Machine-learning estimates for materials that may not exist (not first-principles results).

[ML-r2SCAN meta-GGA] Y2CuIrAu6 (space group P2): interband ε2 (1.25 eV) = 29.0
[ML-r2SCAN meta-GGA] RaSrRuO4 (space group I4mm): interband ε2 (1.25 eV) = 0.099
[ML-r2SCAN meta-GGA] Ca10LaZn5Pd6 (space group Ibam): interband ε2 (1.25 eV) = 24.7
[ML-r2SCAN meta-GGA] Ba7Rh5 (space group C2/m): interband ε2 (1.25 eV) = 18.0
[ML-r2SCAN meta-GGA] Ba2Nb4Zn3Bi (space group P-4m2): interband ε2 (1.25 eV) = 26.8
[ML-r2SCAN meta-GGA] Ba5Zn2Ga15Te2 (space group Pmmn): interband ε2 (1.25 eV) = 26.9
[ML-r2SCAN meta-GGA] Al9Ga12Cu2Ag (space group C2/m): interband ε2 (1.25 eV) = 68
[ML-r2SCAN meta-GGA] Mn2In3B (space group Cmmm): interband ε2 (1.25 eV) = 33.3
[ML-r2SCAN meta-GGA] LaAu2In7 (space group I4/mmm): interband ε2 (1.25 eV) = 43.5
[ML-r2SCAN meta-GGA] Fe4CoIrSi2 (space group P-4m2): interband ε2 (1.25 eV) = 16.9
[ML-r2SCAN meta-GGA] Eu3Ge3Pd4Rh2 (space group P3): interband ε2 (1.25 eV) = 24.3
[ML-r2SCAN meta-GGA] TiPdZn6 (space group P4/mmm): interband ε2 (1.25 eV) = 29.4
[ML-r2SCAN meta-GGA] Cu4Ir5Sn (space group P4/mmm): interband ε2 (1.25 eV) = 27.1
[ML-r2SCAN meta-GGA] MgSc2O3 (space group Cmmm): interband ε2 (1.25 eV) = 4.55
[ML-r2SCAN meta-GGA] Sr2Mn2Fe2Hg3Pt9Rh6 (space group I4mm): interband ε2 (1.25 eV) = 38.7
[ML-r2SCAN meta-GGA] Ta3Ni8Pt3Au (space group P2_1): interband ε2 (1.25 eV) = 40.1